A fitted model's guesses for real and hypothetical materials:

According to ML-r²SCAN+rVV10, amorphous Sb24Ge18Se45Te13 (remark: a learned potential made the glass) has a density of 5.07 g/cc.
According to ML-HSE06, on the structure from r²SCAN+U, Gd2BaTiO6 in P21/c has a high-frequency relative permittivity of 4.35.
At the ML-DFT-HSE06 level, Li4CoFeS4 in Pc shows a high-frequency relative permittivity of 4.95.
According to ML-r²SCAN+D3, Ga14Ge16Te62Se8 glass (remark: a learned potential made the glass) has a predicted band gap (tail states excluded) of 1.01 eV.
According to ML-DFT-r2SCAN, a neutral N vacancy in LaRuSiN in P4/nmm (N-rich) has a formation enthalpy of 2.83 eV.
According to ML-DFT-r2SCAN, YPd3 on CdSe(000-1) has an energy per unit interface area of 0.08 J/m².
According to ML-DFT-r2SCAN, a (021)-oriented HfTiSe surface in Ibam has a work function Φ of 3.65 eV.
According to ML-r²SCAN+rVV10, 1L-InSe contacted by 1T-TaSe2 has an unrelaxed work of separation W_sep of 0.24 J/m².
At the ML-DFT-r2SCAN level, ScTeSe in P-1 shows a predicted bandgap energy of 0.39 eV.
According to ML-HSE06 + SOC, CdSe/In0.0625Al0.1875Ga0.75As0.625P0.375 on a (001) InP substrate (remark: this method failed a lab check) has a valence band offset Ev(CdSe) − Ev(In0.0625Al0.1875Ga0.75As0.625P0.375) of -0.67 eV.
According to ML-DFT-r2SCAN, a (10-1)-oriented IrMoO6 surface in P21/c has a surface energy γ of 0.55 J/m².
At the ML-r²SCAN+rVV10 level, LaTiSbS6 in P-1 shows a shear modulus of 20.8 GPa.